Task: estimate the ML-r2SCAN result for NiNb3Mn2Ge4 (P4/nmm).
Answer: resistivity scaling figure of merit ρλ for the best axis 26.0 ×10⁻¹⁶ Ω m²

Q: What does ML-r2SCAN give for ZnCrN2 (I-42d)?
A: The resistivity scaling figure of merit ρλ for the best axis is 126 ×10⁻¹⁶ Ω m².

Task: estimate the ML-r2SCAN result for Ba3CaSn2Pd9 (P-3m1).
Answer: resistivity scaling figure of merit ρλ for the best axis 25.8 ×10⁻¹⁶ Ω m²

Q: What does ML-r2SCAN give for Sn2CuBaSe4 (Cmcm)?
A: The resistivity scaling figure of merit ρλ for the best axis is 32.2 ×10⁻¹⁶ Ω m².